# Neural-network predictions for known or invented materials (not calculations)

an ML model of a dielectric-dependent hybrid with spin–orbit coupling run on BaHf0.5Ti0.5O3/BaZrO3 heterojunction, (001) orientation, at the in-plane lattice constant of KNbO3 (remark: this method failed a lab check) finished: conduction-band edge of BaZrO3 above that of BaHf0.5Ti0.5O3 = 0.72 eV
an ML model of a dielectric-dependent hybrid with spin–orbit coupling run on β-Al0.5In0.25Ga1.25O3/β-Al1.5In0.5O3 heterojunction, (010) orientation, at the in-plane lattice constant of β-In0.25Ga1.75O3 (remark: this method failed a lab check) finished: conduction-band edge of β-Al1.5In0.5O3 above that of β-Al0.5In0.25Ga1.25O3 = 0.60 eV
an ML model of a dielectric-dependent hybrid with spin–orbit coupling run on SrZr0.25Ge0.75O3/SrSnO3 heterojunction, (001) orientation, at the in-plane lattice constant of SrSn0.5Ti0.5O3 (remark: this method failed a lab check) finished: conduction-band edge of SrSnO3 above that of SrZr0.25Ge0.75O3 = -0.78 eV
an ML model of a dielectric-dependent hybrid with spin–orbit coupling run on LaGa0.25Sc0.75O3/SrZrO3 heterojunction, (001) orientation, at the in-plane lattice constant of GdScO3 (remark: this method failed a lab check) finished: conduction-band edge of SrZrO3 above that of LaGa0.25Sc0.75O3 = -1.08 eV
an ML model of a dielectric-dependent hybrid with spin–orbit coupling run on Ca0.5Pb0.5SnO3/PbHfO3 on KTaO3(001) (remark: this method failed a lab check) finished: conduction-band edge of PbHfO3 above that of Ca0.5Pb0.5SnO3 = -0.39 eV
an ML model of a dielectric-dependent hybrid with spin–orbit coupling run on β-In0.25Ga1.75O3/β-Al1.5Ga0.5O3 on β-Al0.75Ga1.25O3(010) (remark: this method failed a lab check) finished: conduction-band edge of β-Al1.5Ga0.5O3 above that of β-In0.25Ga1.75O3 = 1.83 eV
an ML model of a dielectric-dependent hybrid with spin–orbit coupling run on KNbO3/LaInO3 heterojunction, (001) orientation, at the in-plane lattice constant of LaInO3 (remark: this method failed a lab check) finished: conduction-band edge of LaInO3 above that of KNbO3 = 1.96 eV
an ML model of a dielectric-dependent hybrid with spin–orbit coupling run on NaTa0.25Sb0.75O3/K0.5Na0.5NbO3 on NdGaO3(001) (remark: this method failed a lab check) finished: conduction-band edge of K0.5Na0.5NbO3 above that of NaTa0.25Sb0.75O3 = -0.74 eV